Rough figures, taken from calculations and perturbed at random

Task: estimate the approximate HSE06 result for a vacancy of Si next to interstitial Li in c-Si (remark: the atom fills the vacancy; the host may rearrange around v_Si(-2)).
Answer: fixed-charge binding energy for v_Si(-2) + Li_i(+1) → v_Si–Li_i(-1) 1.56 eV

Task: estimate the approximate HSE06 result for the 1NN complex of the Si-on-Al substitution with Sc occupying one Al site in wurtzite AlN (space group P63mc).
Answer: binding energy (positive if they attract) (Fermi level at the valence band's top) 0.32 eV

Task: estimate the approximate HSE06 result for O replacing a Se atom paired with a Ta_W substitution in bulk 2H-WSe2.
Answer: binding energy (positive if they attract) (between neutral defects) 0.68 eV

Q: What does approximate HSE06 give for the Ag_Zn-V_S complex in zinc-blende ZnS?
A: The binding energy when E_F lies at the valence band's top is 0.89 eV.

Q: What does approximate HSE06 give for Lu substituting for Hf and Sc substituting for Hf side by side in monoclinic HfO2?
A: The binding energy with pair and constituents neutral is 0.55 eV.

Q: What does approximate HSE06 give for the 1NN complex of the H_i defect with the La-on-Hf substitution in HfZrO4 (space group Pc) (an ordered alloy)?
A: The binding energy evaluated at the conduction band's bottom is 0.62 eV.

Q: What does approximate HSE06 give for an extra, interstitial fluorine atom beside magnesium at a silicon site in 4H-SiC?
A: The binding energy in the neutral charge state is 3.02 eV.

Q: What does approximate HSE06 give for the B_Mg-B_Mg pair in MgO (space group Fm-3m)?
A: The binding energy of the complex formed via B_Mg(0) + B_Mg(0) → B_Mg–B_Mg(0) is 4.67 eV.

Q: What does approximate HSE06 give for a vacancy left by a missing Ca atom paired with the O-on-F substitution at nearest-neighbour distance in fluorite CaF2 (remark: O_F–v_Ca(+1) can rearrange into a lower defect; the host may rearrange around O_F–v_Ca(+1); O_F–v_Ca can rearrange into a lower defect; the host may rearrange around O_F(+1); the host may rearrange around v_Ca(0))?
A: The stabilization energy of the pair in O_F(+1) + v_Ca(0) → O_F–v_Ca(+1) is 2.93 eV.

Task: estimate the approximate HSE06 result for Be occupying one Ga site as a nearest neighbour of a single O vacancy in beta-Ga2O3 (space group C2/m).
Answer: binding energy (positive if they attract) (Fermi level at the conduction band's bottom) 0.07 eV

Task: estimate the approximate HSE06 result for B substituting for Ga as a nearest neighbour of C on the N sublattice in wurtzite GaN (remark: B_Ga–C_N(+3) has rearranged away from the named sites; the host may rearrange around C_N(+3)).
Answer: binding energy (positive if they attract) (B_Ga(0) + C_N(+3) → B_Ga–C_N(+3)) 2.27 eV

Q: What does approximate HSE06 give for the S_As-Zn_Ga complex in CuAu-I ordered InGaAs2 (an ordered alloy)?
A: The binding energy (positive if they attract) (between neutral defects) is 0.65 eV.

Q: What does approximate HSE06 give for the nearest-neighbour configuration of Li on the Zn sublattice and Sn at a site normally held by Ga in crystalline InGaZnO4, with Ga and Zn ordered in rows?
A: The fixed-charge binding energy for Li_Zn(0) + Sn_Ga(+1) → Li_Zn–Sn_Ga(+1) is 0.27 eV.

Q: What does approximate HSE06 give for a vacancy on the phosphorus site beside sulfur in place of one phosphorus atom in cubic InP (space group F-43m) (remark: the host may rearrange around S_P–v_P(0))?
A: The neutral complex dissociation energy is 0.9 eV.

Task: estimate the approximate HSE06 result for one Re atom in place of a host Mo atom and a vacant Mo site on neighbouring sites in molybdenite (MoS2) (space group P63/mmc) (remark: the donor level of Re_Mo is probably too deep).
Answer: fixed-charge binding energy for Re_Mo(+1) + v_Mo(-2) → Re_Mo–v_Mo(-1) 1.26 eV